Surrogate-model predictions

Within ML-predicted r²SCAN+rVV10, AuSn (0001) on top of HgF2 (111) (remark: this method failed a lab check: work of separation) is found to have an interface separation energy of 1.43 J/m2.